Approximate values from a learned model for materials that may not exist.

ErAl3(InO3)4 (P42mc); ML-r²SCAN; maximum longitudinal piezoelectric stress coefficient: 0.7 C/m2
tetragonal CdBaO2 (I-42d); ML-r²SCAN; maximum longitudinal piezoelectric stress coefficient: 1.4 C/m2
orthorhombic CaAu2(SO4)4 (Fdd2); ML-r²SCAN; maximum longitudinal piezoelectric stress coefficient: 0.1 C/m2
rhombohedral AlScTe3 (R3c); ML-r²SCAN; maximum longitudinal piezoelectric stress coefficient: 0.3 C/m2
hexagonal Ho3NiGaS7 (P6_3); ML-r²SCAN and HSE06; maximum longitudinal piezoelectric stress coefficient: 0.8 C/m2
monoclinic HgCdSeS (P2_1); ML-r²SCAN+rVV10 and r²SCAN; maximum longitudinal piezoelectric stress coefficient: 0.5 C/m2
Rb2ZnI4 (P21); ML-r²SCAN+rVV10 and r²SCAN; maximum longitudinal piezoelectric stress coefficient: 0.2 C/m2
orthorhombic Sr2BiGaS5 (Cmc2_1); ML-r²SCAN; maximum longitudinal piezoelectric stress coefficient: 0.3 C/m2
monoclinic PrWO4 (C2); ML-r²SCAN+U and HSE06; maximum longitudinal piezoelectric stress coefficient: 1.3 C/m2
tetragonal MgHgCd2S4 (I-42m); ML-r²SCAN; maximum longitudinal piezoelectric stress coefficient: 0.4 C/m2
BaCaSi5N8 (Pmn21); ML-r²SCAN; maximum longitudinal piezoelectric stress coefficient: 0.3 C/m2
rhombohedral La4LiBiS8 (R3m); ML-r²SCAN+rVV10 and r²SCAN; maximum longitudinal piezoelectric stress coefficient: 0.6 C/m2
Cu2VO3(PO4) (Cm); ML-r²SCAN and HSE06; maximum longitudinal piezoelectric stress coefficient: 0.9 C/m2
tetragonal Cs2Pu3CuAg2O14 (I-42m); ML-r²SCAN+U and HSE06; maximum longitudinal piezoelectric stress coefficient: 0.2 C/m2
rhombohedral lanthanum tungsten nitride (LaWN3) (R3c); ML-r²SCAN; maximum longitudinal piezoelectric stress coefficient: 5.3 C/m2
orthorhombic AsVO5 (P2_12_12_1); ML-r²SCAN; maximum longitudinal piezoelectric stress coefficient: 0.1 C/m2